Surrogate-model predictions for possibly hypothetical materials (not calculations).

According to ML-r2SCAN+rVV10 on a learned potential's paths, Se diffusing interstitially in As2 S2 Se1 (No. 14) (ion charge: 1, path: the easiest) has a migration barrier of 0.54 eV. At the ML-r2SCAN+rVV10 on a learned potential's paths level, Te vacancy migration in palladium ditelluride (PdTe2) (No. 12) (path: the easiest) shows a migration barrier of 0.76 eV. According to ML-HSE06 on a learned potential's paths, Ag diffusing interstitially in Ag2 Mg1 Se4 Sn1 (No. 121) (ion charge: 1, path: the easiest) has a migration barrier of 0.20 eV. According to ML-r2SCAN on a learned potential's paths, Ge vacancy migration in Ge3 Ni1 Th1 (No. 65) (path: the easiest) has a migration barrier of 0.75 eV. According to ML-r2SCAN on a learned potential's paths, Zr vacancy migration in K2 O6 U1 Zr1 (No. 225) (ion charge: 2, path: the easiest) has a migration barrier of 3.32 eV. According to ML-HSE06 on a learned potential's paths, Ca diffusing interstitially in Bi5 Ca9 O30 Ra6 Rh5 (No. 2) (ion charge: 2, path: the easiest) has a migration barrier of 0.71 eV. According to ML-r2SCAN on a learned potential's paths, Mo migration by the vacancy mechanism in La2MoC2 (P42/mnm) (path: the easiest) has a migration barrier of 3.01 eV. At the ML-r2SCAN on a learned potential's paths level, Pd diffusing interstitially in Au1 In3 Pd5 (No. 193) (path: the easiest) shows a migration barrier of 0.41 eV. At the ML-r2SCAN on a learned potential's paths level, O vacancy migration in gallia (Ga2O3) (No. 167) (ion charge: -2, path: the easiest) shows a migration barrier of 1.43 eV. At the ML-r2SCAN on a learned potential's paths level, Sr vacancy migration in B3 Eu1 O10 Sr4 (No. 8) (ion charge: 2, path: the easiest) shows a migration barrier of 0.87 eV. According to ML-r2SCAN on a learned potential's paths, Zr vacancy migration in Hf3 N6 Rb2 Zr1 (No. 164) (ion charge: 2, path: the easiest) has a migration barrier of 2.97 eV. According to ML-r2SCAN on a learned potential's paths, Bi migration by the vacancy mechanism in Bi2O2Se (I4/mmm) (charge: 3, path: the easiest) has a migration barrier of 2.19 eV. At the ML-HSE06 on a learned potential's paths level, Mg vacancy migration in magnesium orthovanadate (Mg3V2O8) (No. 64) (ion charge: 2, path: the easiest) shows a migration barrier of 1.09 eV. According to ML-r2SCAN on a learned potential's paths, Pr migration by the vacancy mechanism in LuLa2Pr5 (I4/mmm) (path: the easiest) has a migration barrier of 0.54 eV. At the ML-r2SCAN on a learned potential's paths level, Mg diffusing interstitially in Ga3 Ge2 Mg3 Nb1 O14 (No. 150) (ion charge: 2, path: the easiest) shows a migration barrier of 0.88 eV. According to ML-r2SCAN+rVV10 on a learned potential's paths, F diffusing interstitially in F1 Rb1 S2 Th1 (No. 2) (ion charge: -1, path: the easiest) has a migration barrier of 0.58 eV.